Estimates, from a fitted model

# ML-estimated hardness [GPa]; ML-estimated room-temperature thermal conductivity [W/(cm K)]; ML-estimated coefficient of linear thermal expansion [10⁻⁶/K]; ML-estimated bulk modulus K [GPa]; ML-estimated fusion temperature [K]
NiRhV | 3.2 0.293 10.2 215 1628
K₆Mo₂S₉ | 1.0 0.0132 31.6 16.8 973
TaTiVCoNiC5 | 16 0.118 7.5 264 2010
Cu₂ZnSn₀.₂Si₀.₈Se₄ | 3.0 0.0191 9.9 71 1215
Ti0.5Ta0.5C | 29 0.417 7.3 293 3563
YSn₂.₉₃Ge₀.₀₇ | 1.2 0.212 17.6 58 1106
TbTiB4 | 21 0.59 7.3 203 2811
Ta₀.₉₈Ru₀.₀₂ | 1.7 0.410 6.8 199 3020
PbDyCuS3 | 1.9 0.0083 12.8 55 1305
AlPd₃ | 3.5 0.442 12.7 173 1632
B₀.₄Te₀.₆ | 3.5 0.067 14.4 23.2 883
Ag₂Ba₂S₅Sn | 1.9 0.0060 13.3 42.9 1270
Nb₀.₁V₀.₉Zn | 3.3 0.276 11.4 134 1433
B₆GaYb₂ | 15 0.222 9.0 168 2175
Rh₀.₉₇₈Ru₀.₀₁₀₄Fe₀.₀₁₅₆Pt₀.₀₀₆Ni₀.₀₀₆As (space group Pnma) | 7.0 0.060 11.1 169 1388
IrSbSe | 11 0.082 7.4 148 1833
FZn | 2.1 0.056 21.9 60 782
Ti₀.₇₄Cr₂.₂₆ | 9 0.440 8.4 185 1877
Ta₀.₉Re₀.₁ | 4.2 0.287 6.7 216 2966
C₃Ge₅Mg₈Mn₆Si₂ | 5.7 0.0463 13.4 90 1346
Ti₀.₀₄NF₀.₉₆ | 0.8 0.0189 34.1 6.5 197
B₃In₄Ir₇ | 7.1 0.263 8.7 213 1677
La₆O₁₂Se | 6.5 0.0246 11.4 129 2177
AsCuOSm (space group P4/nmm) | 4.3 0.0417 13.9 105 1700